Estimates, from a fitted model

# ML-estimated bulk modulus K [GPa]
CrBrO4 = 17.7
Co₃Rb₃S₂O₈F₅ = 39.5
Lu₃Ge₂Ni₆ = 130
RuC₂ = 318
SiB₀.₀₁₅C₀.₉₈₆₅O₀.₀₃₀₅ = 205
Fddd Cd₂O₄Ti = 142
Fm-3m Mg₀.₉Mn₀.₁O = 163
Al₂Rh₂Er = 134
Ga7Cu7Ni3Rh2 = 145
I4₁/a SiIrO₄ = 269
Zn0.2Ge0.8 = 64
BiZn₃N = 80
Pbam Ti9Te0.08Se1.92 = 114
Al₂.₀₁SiO₃.₀₄F₂.₉₆H₀.₄₃ = 108
Sb₃Os = 110
P4/mmm Ti0.92Nb0.108Al0.7776Br0.1944 = 107